Machine-learning estimates, not calculations

ZnCN2(110) (I-42d)/CuI(110) (F-43m) interface; ML-estimated r²SCAN+rVV10; W_sep: 0.41 J/m2
Fm-3m LaBi(100) on Fd-3m ZrW2(100); ML-estimated r²SCAN+rVV10; W_sep: 2.14 J/m2
Pt2Ge3(201) (Pnma)/Pt2Te3(0001) (R-3m) interface; ML-estimated r²SCAN+rVV10; W_sep: 0.79 J/m2
LaPd3(100) (Pm-3m)/Co(0001) (P63/mmc) interface; ML-estimated r²SCAN+rVV10; W_sep: 3.06 J/m2
HfN(100) (Fm-3m)/VP(10-10) (P63/mmc) interface; ML-estimated r²SCAN+rVV10; W_sep: 2.33 J/m2
Cmcm TaB(111) on P-3m1 CaMg2Bi2(10-11); ML-estimated r²SCAN+rVV10 (remark: this method failed a lab check: work of separation); W_sep: 1.64 J/m2
Nb5Si3(100) (I4/mcm)/HfZrO4(001) (P-1) [baddeleyite (001)] interface; ML-estimated r²SCAN+rVV10 (remark: this method failed a lab check: work of separation); W_sep: 2.21 J/m2
VRh3(111) (Pm-3m)/RbAlF4(100) (P4/mbm) interface; ML-estimated r²SCAN+rVV10 (remark: this method failed a lab check: work of separation); W_sep: 0.51 J/m2
Co2MnGa(111) (Fm-3m)/Cr(111) (Im-3m) interface; ML-estimated r²SCAN+rVV10; W_sep: 5.47 J/m2
I4/mcm Zr2Ni(110) on Fd-3m YNi2(111); ML-estimated r²SCAN+rVV10; W_sep: 4.27 J/m2
Fd-3m Bi2Ir2O7(110) on P42/mnm CrO2(100); ML-estimated r²SCAN+rVV10; W_sep: 1.43 J/m2
W(110) (Im-3m)/TiRe(110) (Pm-3m) interface; ML-estimated r²SCAN+rVV10; W_sep: 7.25 J/m2
P63/mmc Os(10-11) on Pm-3m NbIr3(111); ML-estimated r²SCAN+rVV10; W_sep: 6.24 J/m2
F-43m AlAs(110) on P-3m1 Sm2O2Se(01-11); ML-estimated r²SCAN+rVV10; W_sep: 0.9 J/m2
Im-3m Cs(100) on I4/mmm TaNi2(001); ML-estimated r²SCAN+rVV10; W_sep: 1.13 J/m2
PtSe2(0001) (P-3m1)/Er(0001) (P63/mmc) interface; ML-estimated r²SCAN+rVV10; W_sep: 2.84 J/m2
TlAgTe(001) (Pnma)/LiNbO2(0001) (P63/mmc) interface; ML-estimated r²SCAN+rVV10; W_sep: 0.57 J/m2
Si3Ge(110) (P-4m2) [diamond structure (100)]/NaHoS2(10-14) (R-3m) interface; ML-estimated r²SCAN+rVV10; W_sep: 0.95 J/m2
LuRh2(100) (Fd-3m)/Nb5Si3(110) (I4/mcm) interface; ML-estimated r²SCAN+rVV10; W_sep: 4.46 J/m2
P63/mmc Ru(0001) on I4/mmm Sr4P2O(101); ML-estimated r²SCAN+rVV10 (remark: this method failed a lab check: work of separation); W_sep: 2.05 J/m2
BaNiF6(11-20) (R-3m)/HgCdO2(100) (C2/m) interface; ML-estimated r²SCAN+rVV10; W_sep: 0.55 J/m2
YCo5(10-10) (P6/mmm)/Cu2HgSiS4(010) (Pmn21) interface; ML-estimated r²SCAN+rVV10 (remark: this method failed a lab check: work of separation); W_sep: 1.74 J/m2
Re(0001) on GaN(10−10) (wurtzite structure); ML-estimated r²SCAN+rVV10 (remark: this method failed its lab check); W_sep: 2.63 J/m2
CuTe(001) (Pmmn)/InP(100) (F-43m) interface; ML-estimated r²SCAN+rVV10 (remark: this method failed a lab check: work of separation); W_sep: 0.42 J/m2
Pm-3n Mo3Ga(111) on Pm-3n W(111); ML-estimated r²SCAN+rVV10; W_sep: 6.33 J/m2
P63/mmc Hf(10-11) on P6222 NbGe2(0001); ML-estimated r²SCAN+rVV10; W_sep: 3.95 J/m2
BaMgF4(010) (Cmc21)/Sr2NBr(10-14) (R-3m) interface; ML-estimated r²SCAN+rVV10; W_sep: 0.73 J/m2
YZn(110) (Pm-3m)/TaB2(10-11) (P6/mmm) interface; ML-estimated r²SCAN+rVV10; W_sep: 2.94 J/m2
FePt(001) (P4/mmm)/K2Te(111) (Fm-3m) interface; ML-estimated r²SCAN+rVV10 (remark: this method failed a lab check: work of separation); W_sep: 0.8 J/m2
LaSe(100) (Fm-3m)/BaAg2(121) (Imma) interface; ML-estimated r²SCAN+rVV10; W_sep: 0.93 J/m2
Gd2BiO2(101) (I4/mmm)/TmMg(110) (Pm-3m) interface; ML-estimated r²SCAN+rVV10; W_sep: 1.93 J/m2
HfIr3(100) (Pm-3m)/ZrCoBi(100) (F-43m) interface; ML-estimated r²SCAN+rVV10 (remark: this method failed a lab check: work of separation); W_sep: 4.03 J/m2